According to an ML model of the study of a defect (r2SCAN, against HSE06's band edges), interstitial H in Ca6Sn2O (Fm-3m) (remark: further charges may be stable) has a formation energy of the defect with the Fermi level at mid-gap, under growth conditions that favour it of 0.32 eV.
At the ML model of the study of a defect (r2SCAN, against HSE06's band edges) level, Ge substituting for B in MgB<sub>7</sub> (Imma) (remark: further charges may be stable) shows a formation energy of the defect with the Fermi level at mid-gap, under growth conditions that favour it of 2.45 eV.
According to ML-r2SCAN with HSE06 band edges, P substituting for Se in Sc<sub>2</sub>Se<sub>3</sub> (C2/m) (optimal growth conditions for forming the defect) (remark: further charges may be stable) has a formation energy for E<sub>F</sub> in the middle of the band gap of 1.08 eV.
According to an ML model of the study of a defect (r2SCAN+rVV10, against HSE06's band edges), Cd substituting for In in InSe (P6<sub>3</sub>/mmc) (remark: further charges may be stable) has a formation energy of the defect with the Fermi level at mid-gap, under growth conditions that favour it of 0.66 eV.